Mn-La-Zn compound MnLaZn₂ (space group P4/mmm)
functional: ML-r²SCAN
fraction of daylight transmitted by a 10-nm-thick film: 23.7 %

Ca-Al-Cu-Rh compound Ca₆Al₂CuRh (space group I4̄m2)
functional: ML-r²SCAN
fraction of daylight transmitted by a 10-nm-thick film: 41.7 %

scandium tin silicide Sc₂SnSi (space group Amm2)
functional: ML-r²SCAN
fraction of daylight transmitted by a 10-nm-thick film: 28.2 %

magnesium nickel rhodium sulfide MgNiRhS₄ (space group Imma)
functional: ML-r²SCAN
fraction of daylight transmitted by a 10-nm-thick film: 44.7 %

La5Ca3 (space group I4/mcm)
functional: ML-r²SCAN
fraction of daylight transmitted by a 10-nm-thick film: 31.7 %

La₆In₂Sb₃As₄P₅ (space group Cmm2)
functional: ML-r2SCAN+rVV10
fraction of daylight transmitted by a 10-nm-thick film: 35.3 %

uranium scandium germanide USc₂Ge₂ (space group P4/mbm)
functional: ML-r²SCAN
fraction of daylight transmitted by a 10-nm-thick film: 25.8 %

VGe₂Sn (space group I4̄m2)
functional: ML-r²SCAN
fraction of daylight transmitted by a 10-nm-thick film: 15.8 %

Zr₅Nb₂AlCu₆Rh₈ (space group R3m)
functional: ML-r²SCAN
fraction of daylight transmitted by a 10-nm-thick film: 19.0 %

Ca-Ag-Al compound Ca₂Ag₅Al₅ (space group Amm2)
functional: ML-r²SCAN
fraction of daylight transmitted by a 10-nm-thick film: 19.9 %

Mn₃Al₅Fe₂Ni₅Pd₅ (space group P4mm)
functional: ML-r²SCAN
fraction of daylight transmitted by a 10-nm-thick film: 29.8 %

Al-Rh-Ir compound AlRh₆Ir (space group P4/mmm)
functional: ML-r²SCAN
fraction of daylight transmitted by a 10-nm-thick film: 10.6 %

TiVCu (space group Cmcm)
functional: ML-r²SCAN
fraction of daylight transmitted by a 10-nm-thick film: 19.2 %

S₂CuFe₃Al₄ (space group P4̄m2)
functional: ML-r²SCAN
fraction of daylight transmitted by a 10-nm-thick film: 28.6 %

La4GeSi3 (space group Pmm2)
functional: ML-r²SCAN
fraction of daylight transmitted by a 10-nm-thick film: 28.2 %

W-Au-Co compound WAu₄Co (space group F4̄3m)
functional: ML-r²SCAN
fraction of daylight transmitted by a 10-nm-thick film: 18.7 %

OZn₅ (space group Cmcm)
functional: ML-r²SCAN
fraction of daylight transmitted by a 10-nm-thick film: 14.3 %

lanthanum gold germanide La₃Au₄Ge₄ (space group C2/m)
functional: ML-r²SCAN
fraction of daylight transmitted by a 10-nm-thick film: 26.5 %

Ti-Cd-Fe-Mo compound Ti₂Cd₂FeMo (space group P1̄)
functional: ML-r²SCAN
fraction of daylight transmitted by a 10-nm-thick film: 18.4 %

W-Fe-Cu compound WFe₄Cu (space group F4̄3m)
functional: ML-r²SCAN
fraction of daylight transmitted by a 10-nm-thick film: 16.4 %

Hf-Ni-Pb compound HfNi₃Pb₂ (space group C2/m)
functional: ML-r²SCAN
fraction of daylight transmitted by a 10-nm-thick film: 23.8 %

V₄Si₂C (space group Pbam)
functional: ML-r²SCAN
fraction of daylight transmitted by a 10-nm-thick film: 20.9 %

Pr5P3 (space group P4/m)
functional: ML-r²SCAN
fraction of daylight transmitted by a 10-nm-thick film: 41.4 %

palladium silicide Pd₄Si (space group P4/nbm)
functional: ML-r²SCAN
fraction of daylight transmitted by a 10-nm-thick film: 28.4 %